Surrogate-model predictions

bulk hexagonal BN, first-neighbour pair formed by the W-on-B substitution and the F_N substitutional defect by ML-estimated HSE06 => binding energy of the complex formed via F_N(-1) + W_B(-1) → F_N–W_B(-2) 3.73 eV